Estimated by a model fitted to DFT

| Crystal | Theory | Remark | Work of separation W_sep [J/m2] |
|---|---|---|---|
| film of cubic LaCd(100) on tetragonal WSi₂(110) | ML-r2SCAN+rVV10 | - | 2.94 |
| film of monoclinic Ta₂Se₃(101̄) on cubic Sc₂O₃(100) | ML-r2SCAN+rVV10 | this method failed a lab check: work of separation | 0.94 |
| film of hexagonal K₃Bi(0001) on cubic KCl(100) | ML-r2SCAN+rVV10 | - | 0.22 |
| film of rhombohedral LiCoO₂(0001) on tetragonal Ca₄Sb₂O(001) | ML-r2SCAN+rVV10 | - | 1.1 |
| film of hexagonal MoN(101̄0) on NaCl-type KH(100) | ML-r2SCAN+rVV10 | this method failed a lab check: work of separation | 1.01 |
| film of cubic CoSi(110) on face-centered cubic Au(110) | ML-r2SCAN+rVV10 | - | 2.55 |
| film of trigonal Nd₂O₂Se(0001) on orthorhombic Ca₂Ge(001) | ML-r2SCAN+rVV10 | - | 0.85 |
| P63/mmc Pt2Si3(0001) on R-3m Bi(01-12) | ML-r2SCAN+rVV10 | - | 1.49 |
| Ag(111)/NaTaO₃(010) | ML-r2SCAN+rVV10 | this method failed a lab check: a work of adhesion's change between two substrates | 0.52 |
| film of hexagonal Ru₂B₃(101̄1) on orthorhombic Zr₃AlN(001) | ML-r2SCAN+rVV10 | - | 4.09 |
| film of orthorhombic Ba₂ZnAs₂(010) on monoclinic V₂O₅(001) | ML-r2SCAN+rVV10 | - | 1.47 |
| film of cubic NaBr(110) on cubic MgAl₂O₄(110) | ML-r2SCAN+rVV10 | - | 0.73 |
| film of tetragonal NbAs(101) on orthorhombic Rb₂S₅(001) | ML-r2SCAN+rVV10 | this method failed a lab check: work of separation | 1.93 |
| film of monoclinic TaSb₂(101̄) on tetragonal TiAl₃(001) | ML-r2SCAN+rVV10 | - | 2.05 |
| film of orthorhombic CsS(010) on rhombohedral ZnTiO₃(0001) | ML-r2SCAN+rVV10 | - | 0.85 |
| film of orthorhombic Ti₃B₄(001) on orthorhombic CaTi₂O₄(010) | ML-r2SCAN+rVV10 | - | 3.36 |
| film of cubic NaBr(110) on cubic ZnSe(110) | ML-r2SCAN+rVV10 | - | 0.63 |
| film of hexagonal Mg(101̄1) on rhombohedral KPrO₂(101̄4) | ML-r2SCAN+rVV10 | this method failed a lab check: work of separation | 0.54 |
| film of cubic TiN(100) on hexagonal close-packed Os(0001) | ML-r2SCAN+rVV10 | - | 2.75 |
| film of rhombohedral RbSmO₂(101̄1) on thortveitite-type In₂Si₂O₇(010) | ML-r2SCAN+rVV10 | - | 1.36 |
| film of hexagonal Mg(101̄1) on rhombohedral NaNO₃(112̄0) | ML-r2SCAN+rVV10 | this method failed a lab check: work of separation | 1.31 |
| film of cubic PtSn₂(111) on face-centered cubic Ag(111) | ML-r2SCAN+rVV10 | - | 1.46 |
| Imm2 Cu2GeTe3(010) on Pmc21 ScAlN2(010) [wurtzite (10-10)] | ML-r2SCAN+rVV10 | this method failed a lab check: work of separation | 1.17 |
| Pm-3m ScAl3(111) on Pm-3m Ti3AlN(100) | ML-r2SCAN+rVV10 | - | 2.52 |
| film of trigonal Sm₂O₂S(0001) on orthorhombic SrGd₂O₄(001) | ML-r2SCAN+rVV10 | - | 1.24 |
| R-3c Ni3C(01-12) on I-42d CuInS2(101) | ML-r2SCAN+rVV10 | this method failed a lab check: work of separation | 2.35 |
| Im-3m V(110) on Pnma Ru4Si3(010) | ML-r2SCAN+rVV10 | - | 5.7 |
| film of B2 YbIn(111) on monoclinic Ga₄GeO₈(201̄) | ML-r2SCAN+rVV10 | this method failed a lab check: work of separation | 1.41 |
| Rh(111)/NiSi₂(111) | ML-r2SCAN+rVV10 | this method has passed no lab check, and failed one on pairs that react | 4.29 |
| film of orthorhombic Ru₂Si(010) on cuprite Cu₂O(110) | ML-r2SCAN+rVV10 | this method failed a lab check: work of separation | 2.35 |
| Pm-3m NbIr3(111) on Fm-3m NaCl(100) | ML-r2SCAN+rVV10 | this method failed a lab check: work of separation | 0.47 |
| film of tetragonal NbPd₃(112) on hexagonal Hf(101̄1) | ML-r2SCAN+rVV10 | - | 4.26 |